Machine-learning estimates, not calculations

According to ML-estimated HSE06, Ti on Si's site next to interstitial Fe in 4H-SiC (remark: shallow levels aren't counted) has a transition level above valence band (+2/+1) of 0.46 eV.

At the surrogate HSE06 level, a complex of Mg at a Zr site and Sn on the Zr site in monoclinic ZrO2 shows an association energy for Mg_Zr(0) + Sn_Zr(0) → Mg_Zr–Sn_Zr(0) of 0.32 eV.

At the ML-predicted HSE06 level, the nearest-neighbour configuration of a vacant Ga site and a single Y atom replacing Ga in wurtzite GaN (space group P63mc) shows a binding energy associated with Y_Ga(0) + v_Ga(-3) → Y_Ga–v_Ga(-3) of 0.57 eV.

According to ML-predicted HSE06, a single O interstitial immediately neighbouring one La atom in place of a host Hf atom in m-HfO2 (remark: shallow levels aren't counted) has a transition level above valence band (0/-1) of 1.26 eV.

According to surrogate HSE06, a Cu interstitial beside Ag on the Si site in α-quartz SiO2 (remark: shallow levels aren't counted) has a +2/+1 charge-state transition energy above the VBM of 0.07 eV.